Estimates for ideal, clean interfaces

P21/c Pt5Se4(001) on R-3m RbNdSe2(10-14)
functional: surrogate r2SCAN+rVV10
remark: this method failed a lab check: work of separation
work of separation W_sep: 0.71 J/m2

P6₃/mmc Re(101̄0)/P2₁/c La₂SiO₅(100) junction
functional: surrogate r2SCAN+rVV10
remark: this method failed a lab check: work of separation
work of separation W_sep: 1.39 J/m2

P6/mmm HfB₂(101̄1)/Pa3̄ ZnSe₂(110) junction
functional: surrogate r2SCAN+rVV10
remark: this method failed a lab check: work of separation
work of separation W_sep: 2.11 J/m2

Im3̄m Mo(111)/P6₃/mmc WB₂(0001) junction
functional: surrogate r2SCAN+rVV10
work of separation W_sep: 4.88 J/m2

F4̄3m ZnSe(110)/P2₁/c La₂Si₂O₇(011) junction
functional: surrogate r2SCAN+rVV10
work of separation W_sep: 0.56 J/m2

I4/mcm Ta₂B(001)/Im3̄m Li(110) junction
functional: surrogate r2SCAN+rVV10
work of separation W_sep: 2.3 J/m2

F4̄3m ScAuSn(100)/Fm3̄m SnF₃(100) junction
functional: surrogate r2SCAN+rVV10
work of separation W_sep: 0.98 J/m2

Fd3̄m YNi₂(110)/Fm3̄m Pt(111) junction
functional: surrogate r2SCAN+rVV10
work of separation W_sep: 4.77 J/m2

Pca2₁ HfO₂(210)/Pnma SrZnO₂(100) junction
functional: surrogate r2SCAN+rVV10
work of separation W_sep: 1.41 J/m2

Im3̄m V(111)/Pnma NdBO₃(011) junction
functional: surrogate r2SCAN+rVV10
remark: this method failed a lab check: work of separation
work of separation W_sep: 1.86 J/m2

P4/nmm CuMnAs(100)/F4̄3m ZnSe(110) junction
functional: surrogate r2SCAN+rVV10
remark: this method failed a lab check: work of separation
work of separation W_sep: 0.7 J/m2

Fm3̄m Ag(110)/P3₂21 SiO₂(101̄0) junction
functional: surrogate r2SCAN+rVV10
remark: this method failed a lab check: work of separation
work of separation W_sep: 1.43 J/m2

Fm3̄m Al(100)/R3̄ CaSnO₃(0001) junction
functional: surrogate r2SCAN+rVV10
remark: this method failed a lab check: work of separation
work of separation W_sep: 0.52 J/m2

Pm3̄m RuAl(110)/Fm3̄m Al(110) junction
functional: surrogate r2SCAN+rVV10
work of separation W_sep: 3.71 J/m2

Pm3̄m CsCl(100)/F4̄3m AlAs(110) junction
functional: surrogate r2SCAN+rVV10
work of separation W_sep: 0.71 J/m2

I-4 Ni3P(110) on I4/mmm Pa(101)
functional: surrogate r2SCAN+rVV10
work of separation W_sep: 4.06 J/m2

I4/mmm MoSi₂(001)/C2/c LuNbO₄(010) junction
functional: surrogate r2SCAN+rVV10
remark: this method failed a lab check: work of separation
work of separation W_sep: 1.11 J/m2

Pnma HfSi(001)/P4₂/mnm SnO₂(100) junction
functional: surrogate r2SCAN+rVV10
remark: this method failed a lab check: work of separation
work of separation W_sep: 2.4 J/m2

Pnnm PtGe₂(110)/I4/mmm In(110) junction
functional: surrogate r2SCAN+rVV10
work of separation W_sep: 1.24 J/m2

Pnma GeSe(100) on P42/mnm ZnSb2O6(100)
functional: surrogate r2SCAN+rVV10
work of separation W_sep: 0.48 J/m2

Pm3̄m TiRu(111)/Pm3̄m Pd₃Sn(111) junction
functional: surrogate r2SCAN+rVV10
work of separation W_sep: 3.56 J/m2

CoAl(110) on NaTaO3(010) (orthorhombic perovskite structure)
functional: surrogate r2SCAN+rVV10
remark: this method failed a lab check: a work of adhesion's change between two substrates
work of separation W_sep: 0.6 J/m2

F4̄3m ScAuSn(110)/F4̄3m InSb(100) junction
functional: surrogate r2SCAN+rVV10
work of separation W_sep: 1.41 J/m2

P6₃/mmc Nb₂GaC(0001)/P3̄m1 Hf₂N₂S(0001) junction
functional: surrogate r2SCAN+rVV10
remark: this method failed a lab check: work of separation
work of separation W_sep: 3.52 J/m2

Cmc2₁ Sr₂Nb₂O₇(010)/Fm3̄m NaCl(100) junction
functional: surrogate r2SCAN+rVV10
work of separation W_sep: 0.59 J/m2

P4/mmm MnPt(110) on Pmmn Cu3Al(100)
functional: surrogate r2SCAN+rVV10
work of separation W_sep: 3.38 J/m2

C2/m CuAl(101̄)/Pm3̄m PaIr₃(100) junction
functional: surrogate r2SCAN+rVV10
work of separation W_sep: 5.14 J/m2

P6422 TaSi2(0001) on Pbcn FeAl3Si2(110)
functional: surrogate r2SCAN+rVV10
work of separation W_sep: 2.96 J/m2

Im3̄m Cr(110)/P4/mbm Nb₃B₂(111) junction
functional: surrogate r2SCAN+rVV10
work of separation W_sep: 4.39 J/m2

Fm3̄m Ir(110)/Fm3̄m Pd(111) junction
functional: surrogate r2SCAN+rVV10
work of separation W_sep: 4.44 J/m2

diamond-structured C(111) covered by Sc(0001)
functional: surrogate r2SCAN+rVV10
remark: this method failed its lab check
work of separation W_sep: 2.95 J/m2

P6̄2m Pd₂Ge(112̄1)/I4̄2d AgAlTe₂(110) junction
functional: surrogate r2SCAN+rVV10
remark: this method failed a lab check: work of separation
work of separation W_sep: 1.11 J/m2